{"compound": "Ba₂Mg₂Sc₃ZnFe", "space_group": "#129", "method": "ML-r2SCAN meta-GGA", "lowest plasmon excitation energy [eV]": 10}
{"compound": "Ca₂MgN₂", "space_group": "#14", "method": "ML-r2SCAN shifted to the HSE06 gap", "refractive-index anisotropy at 589 nm": 0.09}
{"compound": "Y₃Al₁₄AgPd₃", "space_group": "#99", "method": "ML-r2SCAN meta-GGA", "lowest bare plasma energy over all polarisations [eV]": 2.5}
{"compound": "LaRh₃O₆", "space_group": "#12", "method": "ML-r2SCAN shifted to the HSE06 gap", "refractive-index anisotropy at 589 nm": 0.25}
{"compound": "Y₉Cr₅In₁₅Pt₁₀Br₆", "space_group": "#8", "method": "ML-r2SCAN meta-GGA", "maximum spin moment within an atomic sphere [Bohr magnetons]": 3.4}
{"compound": "SrFeTa6", "space_group": "P4/mmm", "method": "ML-r2SCAN meta-GGA", "wavelength of the reflectance dip [nm]": 475}
{"compound": "CsK₂MnO₂", "space_group": "#139", "method": "ML-r2SCAN meta-GGA", "log-log slope of magnetic moment versus volume": 0.1}
{"compound": "K₂C₃O₃N₃H", "space_group": "#63", "method": "ML-r2SCAN meta-GGA", "energy spacing of the two uppermost valence bands [eV]": 0.00}
{"compound": "Rb₂Na₂OsO₆", "space_group": "#12", "method": "ML-HSE06 hybrid DFT", "predicted electronic band gap E_g with SOC included [eV]": 2.5}
{"compound": "MnRu", "space_group": "Amm2", "method": "ML-r2SCAN meta-GGA", "interband part of Im ε(ω) at a photon energy of 1 eV": 51}
{"compound": "CdCo2O4", "space_group": "P21/c", "method": "ML-r2SCAN meta-GGA", "elastic stiffness constant C44 [GPa]": 66}
{"compound": "Ru₄Ga₃Sn", "space_group": "#123", "method": "ML-r2SCAN meta-GGA", "largest frequency gap in the phonon band structure [cm⁻¹]": 0}